Crystal & Method & Remark & n-SBH [eV] \\
\hline
Fm-3m Co2FeAl(100) on F-43m AlAs(100) & ML-r2SCAN+rVV10 with HSE06 band edges & this method failed a lab check & 1.17 \\